compound; space group; case; theory; migration barrier E_m [eV]
GaSmO3; Pnma, no. 62; Sm vacancy hopping, ion charge: 3, path: the easiest; ML-HSE06 on a learned potential's paths; 3.62